| Formula | Symmetry | Theory | Cohesive energy (E_coh) [eV per atom] |
|---|---|---|---|
| LiMn₂Al₁₇W₃ | No. 2 | ML-DFT-r2SCAN | 4.15 |
| Sc2W2Si2C | C2/m | ML-DFT-r2SCAN | 6.44 |